| Formula | Symmetry | Case | Method | Work function [eV] |
|---|---|---|---|---|
| (0001) Ba3Mg2Cu2 surface | R-3m | - | ML-r2SCAN+rVV10 | 2.5 |
| (10-10) PdPt2Te3 surface | P6_3/mmc | - | ML-r2SCAN+rVV10 | 4.8 |
| Zr4FeSi4Ir7 | Pnma | (021) surface | ML-r²SCAN | 4.1 |
| (2 0 1) Ta2Ni2In surface | P4/mbm | - | ML-r²SCAN | 4.4 |
| (1 1 2) RbAg4Cd8 surface | I4/mmm | - | ML-r²SCAN | 3.4 |
| (1 1 1) IrGa surface | Pm-3m | - | ML-r²SCAN | 4.9 |
| (1 0 0) YTi3N5 surface | Pbcm | - | ML-r²SCAN | 4.1 |
| Co2Pd14S7 | P-43m | (100) surface | ML-r²SCAN | 5.0 |